ML-r2SCAN gives the (0 1 0) Mg₃Ta₄O₁₂F₂ surface [C2/c, No. 15] an ionization potential of 7.60 eV.
ML-r2SCAN predicts that the (1 1 1̄) Li₂TaO₃ surface [C2, No. 5] has an ionization potential of 2.81 eV.
ML-r2SCAN gives the (100) surface of Cd2TiSn2O8 [C2/m] an ionization potential of 6.01 eV.
ML-r²SCAN+rVV10 gives the (11-1) surface of Lu2HfSnS6 [Pm] an ionization potential of 5.58 eV.
ML-r2SCAN gives the (0 1 0) Na₄Ta₃Nb₉O₃₂ surface [Cmcm, No. 63] an ionization potential of 6.61 eV.
ML-r²SCAN+rVV10 predicts that the (0001) BiTiSbO₆ surface [P3̄1c, No. 163] has an ionization potential of 5.70 eV.
ML-r2SCAN gives the (101) surface of KBa2GeO4H [I4/mcm] an ionization potential of 4.63 eV.
ML-r2SCAN gives the (1 1 0) Ba₂AlOsO₆ surface [Fm3̄m, No. 225] an ionization potential of 4.60 eV.